## BiOI monolayer supported on ZrSiTe
ML-r2SCAN+rVV10 with HSE06 band edges results
remark: this method failed a lab check
φ$_{Bn}$: 0.10 eV

## amorphous Si66Rh22Sc12 oxynitride with 14% N
ML-DFT (r2SCAN) results
remark: a learned potential made the glass
ΔE$_f$: -2.53 eV atom⁻¹

## Zr$_3$GeO$_8$(001)/InVO$_4$(010) [Pbcn] stack
ML-r2SCAN+rVV10 with HSE06 band edges results
VBO (Zr$_3$GeO$_8$ relative to InVO$_4$): -0.12 eV

## glassy Sn$_{0.8}$In$_{0.15}$Si$_{0.05}$O$_{1.925}$
ML-r2SCAN+rVV10 results
remark: a learned potential made the glass
modulus of elasticity: 122 GPa